Properties predicted by machine learning for materials that may not exist (not calculations):

Calculations on orthorhombic Pd4AgSn in Cccm with ML-r2SCAN yield an E_f of -0.30 eV/atom.